Rough figures, taken from calculations and perturbed at random

According to approximate HSE06, an empty Zn lattice site and the Ag-on-Zn substitution side by side in zincite (ZnO) has a binding energy when E_F lies at the conduction band's bottom of -0.76 eV.

According to approximate HSE06, the C_Si-N_i complex in diamond cubic Si has a binding energy of the +1 complex of 0.5 eV.

According to approximate HSE06, Zn at a site normally held by Al in the first coordination shell of Hf at a site normally held by Al in wurtzite AlN [P63mc] has a binding energy when E_F lies at the valence band's top of 0 eV.

According to approximate HSE06, the Al_Zn-V_O pair in InGaZnO4 [P2/m] (an ordered alloy) has a binding energy (positive if they attract) (Al_Zn(+1) + v_O(+2) → Al_Zn–v_O(+3)) of -0.55 eV.

At the approximate HSE06 level, tin in place of one indium atom next to a vacant phosphorus site in zinc-blende InP shows a neutral complex dissociation energy of 0.86 eV.

According to approximate HSE06, a complex of arsenic at a silicon site and interstitial oxygen in quartz (SiO2) [P3221] has a stabilization energy of the pair in As_Si(+1) + O_i(-1) → As_Si–O_i(0) of 2.24 eV.

According to approximate HSE06, N on O's site next to a vacancy of O in rutile SnO2 [P42/mnm] has a stabilization energy of the pair in N_O(0) + v_O(+1) → N_O–v_O(+1) of 0.87 eV.

At the approximate HSE06 level, B occupying one C site with the H interstitial as its nearest neighbour in C [Fd-3m] shows a defect-pair binding energy for B_C(-1) + H_i(+1) → B_C–H_i(0) of 2.1 eV.

At the approximate HSE06 level, Ga at a site normally held by Mg adjacent to B on the Mg sublattice in rock-salt MgO shows an energy released by the reaction B_Mg(+1) + Ga_Mg(+1) → B_Mg–Ga_Mg(+2) of -0.03 eV.

According to approximate HSE06, Be substituting for Ga and the Zn_Ga substitutional defect side by side in β-Ga2O3 (remark: the host may rearrange around Be_Ga–Zn_Ga(+1)) has an energy lowering upon pairing, Be_Ga(0) + Zn_Ga(+1) → Be_Ga–Zn_Ga(+1) of 1.01 eV.

At the approximate HSE06 level, Al on Ge's site next to C on Ge's site in germanium shows an equilibrium binding energy at the valence band's top of 0.54 eV.

At the approximate HSE06 level, N on O's site next to N on O's site in cubic Y2O3 (remark: N_O–N_O(+4) may not be converged; the host may rearrange around N_O–N_O(+4)) shows a binding energy (positive if they attract) (N_O(+2) + N_O(+2) → N_O–N_O(+4)) of 2.68 eV.

At the approximate HSE06 level, the Sc_Ga-Sn_Ga pair in wurtzite GaN shows a binding energy (positive if they attract) (Fermi level at mid-gap) of -0.14 eV.

At the approximate HSE06 level, the 1NN complex of the V_O defect with substitutional C on the O site in c-In2O3 (remark: C_O–v_O(+8) may not be converged; the host may rearrange around C_O–v_O(+8); C_O(+6) may not be converged) shows a complex binding energy for total charge +8 of -2.5 eV.

According to approximate HSE06, C on O's site next to Y on Hf's site in Hf0.5Zr0.5O2 in hafnia's polar orthorhombic form, with Hf and Zr in alternate (001) planes (remark: the host may rearrange around C_O–Y_Hf(+3); the host may rearrange around C_O(+4)) has a binding energy for C_O(+4) + Y_Hf(-1) → C_O–Y_Hf(+3) of 0.54 eV.

According to approximate HSE06, N substituting for O beside Al on the La site in hexagonal La2O3 has a neutral complex dissociation energy of 0.73 eV.

According to approximate HSE06, the V_O-V_O pair in ferroelectric orthorhombic HfO2 has a fixed-charge binding energy for v_O(0) + v_O(0) → v_O–v_O(0) of -0.42 eV.

According to approximate HSE06, the Be_Si-P_Si pair in 4H-SiC [P63mc] has a binding energy when E_F lies at the conduction band's bottom of 1.03 eV.

According to approximate HSE06, antimony substituting for silicon beside gallium in place of one silicon atom in zinc-blende SiGe [F-43m] (an ordered alloy) has a stabilization energy of the pair in Ga_Si(-1) + Sb_Si(+1) → Ga_Si–Sb_Si(0) of -0.07 eV.

According to approximate HSE06, a H_i interstitial beside the O vacancy in rutile TiO2 [P42/mnm] (remark: sensitive to the host's soft mode; v_O–H_i(+3) may not be converged) has a binding energy with the Fermi level at the host's own trapped hole's level of -0.03 eV.

At the approximate HSE06 level, a vacant O site beside Mg at a Zr site in monoclinic ZrO2 [P21/c] shows a binding energy (positive if they attract) (Mg_Zr(-2) + v_O(0) → Mg_Zr–v_O(-2)) of -0.25 eV.

At the approximate HSE06 level, B in place of one Be atom next to a F_O substitution in wurtzite BeO [P63mc] (remark: B_Be–F_O(-4) can rearrange into a lower defect; B_Be–F_O(-4) may not be converged; B_Be–F_O can rearrange into a lower defect) shows a pair binding energy (B_Be(-3) + F_O(-1) → B_Be–F_O(-4)) of 2.02 eV.

At the approximate HSE06 level, C replacing an O atom next to Cl in place of one O atom in alpha-Al2O3 shows a complex binding energy for total charge +1 of 0.98 eV.

At the approximate HSE06 level, the first-neighbour pair formed by Al at a site normally held by Ge and Si at a site normally held by Ge in alpha-quartz GeO2 [P3121] shows a binding energy at E_F = the host's own trapped hole's level of 0.3 eV.